Machine-learning estimates for possibly hypothetical materials (not first-principles results).

Calculations on BL AgSe₂Cl with ML-r2SCAN+rVV10 (remark: this method failed a lab check) yield a separation work of 0.304 J/m².
With ML-r2SCAN with HSE06 band edges, we obtain for TiB₂ on top of AlN(0001) (remark: this method failed a lab check) a Schottky barrier Φn of 3.34 eV.
With ML-r2SCAN+rVV10, we obtain for monolayer HfS2 on Zn(10-10) a Wad (unrelaxed) of 0.43 J/m².
Calculations on CrInSe₃ (space group #174) with ML-G0W0 with spin-orbit coupling yield a predicted energy gap of 1.43 eV.
Calculations on PbSn0.75Ti0.25O3/K0.5Na0.5NbO3 on KSbO3(001) with an ML model of a dielectric-dependent hybrid + spin-orbit coupling (remark: this method failed a lab check) yield a hole barrier from PbSn₀.₇₅Ti₀.₂₅O₃ into K₀.₅Na₀.₅NbO₃ of 0.65 eV.
With ML-r2SCAN+rVV10, we obtain for the V-terminated VB₂(0001)–Rh(001) interface (remark: this method failed a lab check) a work of interfacial separation per unit area of 6.32 J/m².
Calculations on amorphous (Ta₂O₅)₀.₃₈₅(Al₂O₃)₀.₂₅₄(SiO₂)₀.₃₆₁ with ML-DFT (r2SCAN) (remark: a learned potential made the glass) yield a formation energy per atom of -2.98 eV/atom.
Calculations on hexagonal CdS(101̄0) deposited on trigonal SrMg₂As₂(101̄1) with ML-r2SCAN+rVV10 (remark: this method failed a lab check) yield an interface separation energy of 0.70 J/m².
Calculations on amorphous Si₀.₅₈Zn₀.₄₂O₁.₁₉N₀.₂₆ with ML-r2SCAN with HSE06's shift (remark: a learned potential made the glass; this method failed a lab check) yield a predicted optical band gap Eg from the Tauc plot of 4.15 eV.
Calculations on TeSO₄ (space group #62) with ML-hybrid DFT (HSE06) (remark: without LO-TO splitting) yield an ω_max(Γ) of 1230 cm^-1.
With an ML model of the study of adsorption in HSE06+D4 (starting from r2SCAN+rVV10's structures), we obtain for the Fe₄NbSi₂ (110) surface (space group #136) a H* adsorption energy ΔE_ads (hybrid DFT, HSE06+D4) of -0.91 eV.
Calculations on the point defect v_F[0] in VPaO₄F (space group #12) (F-rich conditions) with ML-DFT (r2SCAN) yield a formation energy E_f of 5.09 eV.